Approximate values from a learned model for known or invented materials (not first-principles results):

Task: estimate the ML-r²SCAN on a learned potential's paths result for Cs interstitial migration in GaCs$_3$Se$_3$ (space group #12) (ion charge: 2, path: the easiest).
Answer: E$_{mig}$ 0.2 eV

Task: estimate the ML-r²SCAN+rVV10 on a learned potential's paths result for Te interstitial migration in ordered Hg$_{0.875}$Zn$_{0.125}$Te (space group #216) (path: the easiest).
Answer: E$_{mig}$ 0.2 eV

Q: What does ML-r²SCAN on a learned potential's paths give for Be migration by the interstitial mechanism in BeGa4P4Se (space group R3m) (charge: 2, path: the easiest)?
A: The E$_{mig}$ is 0.7 eV.

Q: What does ML-HSE06 on a learned potential's paths give for migration of the Zn vacancy in ZrZn$_2$O$_4$ (space group #95) (ion charge: 2, path: the easiest)?
A: The E$_{mig}$ is 0.3 eV.

Task: estimate the ML-r²SCAN on a learned potential's paths result for Cr migration by the vacancy mechanism in Cr3Au (space group Pm-3n) (path: the easiest).
Answer: E$_{mig}$ 0.9 eV

Task: estimate the ML-r²SCAN on a learned potential's paths result for Ni migration by the interstitial mechanism in Mg4NiIn (space group Immm) (path: the easiest).
Answer: E$_{mig}$ 0.5 eV

Q: What does ML-r²SCAN on a learned potential's paths give for migration of the O vacancy in GeO$_2$ (space group #206) (ion charge: 2, path: the easiest)?
A: The E$_{mig}$ is 0.9 eV.

Q: What does ML-HSE06 on a learned potential's paths give for Cd interstitial migration in ordered CdTe$_{0.125}$Se$_{0.875}$ (space group #216) (ion charge: 2, path: the easiest)?
A: The E$_{mig}$ is 0.6 eV.